* amorphous Ta₀.₄₃Zr₀.₂₉Si₀.₂₈O₂.₂₁₅: ML-r²SCAN+rVV10 (remark: a learned potential made the glass) elastic modulus 88 GPa
* Cu (copper), dilute Au impurity: ML-r²SCAN enthalpy of solution from the pure element 0.1 eV
* NaCo₃O₅(010) slab (Pna2₁), from the bulk band edges: ML-HSE valence band maximum below the vacuum level 6.4 eV
* TiCo₄Ir (F4̄3m): ML-r²SCAN estimated band gap 0.0 eV
* Sr₂Mn₂OS₂F₂ (I4/mmm), F hopping between interstitial positions, ion charge: -1, path: the easiest: ML-HSE06 on a learned potential's paths diffusion energy barrier 0.2 eV
* crystalline V3Zr on amorphous ZrO2 with 2 O/nm² between them: ML-r²SCAN (remark: a learned potential made the glass) unrelaxed interfacial separation energy per unit area 4.1 J m⁻²
* Li₂Re₂AgO₈F (P2/m): ML-HSE estimated band gap 4.1 eV
* KBr(110) with an In(101) overlayer: ML-r²SCAN+rVV10 with HSE06 band edges electron Schottky barrier 2.2 eV
* bilayer ZnAsS3: ML-r²SCAN+rVV10 (remark: this method failed a lab check) interlayer separation energy 0.27 J m⁻²
* Hf2ZrFe12Co9 (F-43m): ML-r²SCAN bulk elastic modulus 174 GPa
* Cr₃Sr₄(111) slab (P2/m): an ML model of the study of adsorption in HSE06+D4 (starting from r²SCAN's structures) ΔE_ads(NH₃) at the HSE06-D4 level -0.8 eV
* RaAu2O4 (I41/a), Ra on Au's site: ML-r²SCAN with HSE06 band edges (remark: further charges may be stable) E(0/-1) - E_VBM 1.2 eV
* Rh(111)/single-layer MoSe₂ contact: ML-r²SCAN+rVV10 with HSE06 band edges (remark: this method failed a lab check) electron Schottky barrier 0.9 eV
* VN(001) with a Sb(0001) overlayer: ML-r²SCAN+rVV10 (remark: this method failed a lab check) work of separation (WoS) 0.6 J m⁻²
* K-terminated KMgF₃(001) with a Cu(111) overlayer: ML-r²SCAN+rVV10 with HSE06 band edges electron Schottky barrier 5.8 eV
* BeZn7Ge8Sb4As12 (C2/c), at 300 K: ML-r²SCAN monoisotopic lattice thermal conductivity 12 W/(m K)